Rough figures, taken from calculations and perturbed at random.

Approximate r2SCAN dopant segregation energy (interface minus Si bulk) for Si0.75Ge0.25 on (110) Si with B substitution for either Ge or Si at the interface (0.6×10¹⁴ atoms/cm²) (remark: the alloy is an ordered stand-in): about -0.20 eV.
At the approximate HSE06 level, the binding energy E_b (Zn_Ga[-] + Va_In[3-] ⇌ (Zn_Ga–Va_In)[4-], positive = bound) for the (Va_In + Zn_Ga) complex in monoclinic ZnGaInO4 (P2/m, chemically ordered alloy) (remark: Zn_Ga–v_In(-4) can rearrange into a lower defect; Zn_Ga–v_In(-4) may not be converged; Zn_Ga–v_In can rearrange into a lower defect) is about -1.06 eV.
With the approximate r²SCAN+rVV10 with HSE06 band edges functional, the CBO (RbSmO2 relative to BaMoO4) for RbSmO2(10-14)/barium molybdate (112) (remark: 4f levels left out) works out to 1.34 eV.
Approximate r2SCAN puts the 3D migration barrier for cadmium-vacancy-assisted migration of cadmium-site titanium in zinc-blende CdTe (net charge 0) at 1.18 eV.
The approximate HSE06 functional places the 3D migration barrier for C migration by the interstitial mechanism in ZnSe (F-43m, zinc-blende, charge 0, unpaired electrons: 2) (remark: If the spin changes on the way, to 0 unpaired electrons, the barrier in r2SCAN could be as low as 0.99 eV; If the spin changes on the way, to 0 unpaired electrons, the barrier in HSE06 could be as low as 0.88 eV; In r2SCAN, in the smaller cell, this record's own spin lies at only 0.86 eV at the highest saddle of the path with 0 unpaired electrons) at about 1.47 eV.
Result for the (O_As + Be_Ga) complex in zinc-blende GaAs, approximate r2SCAN level, E(d = 4.7 Å) − E(nearest pair) for q = 0 (lowest found): 0.1 eV.
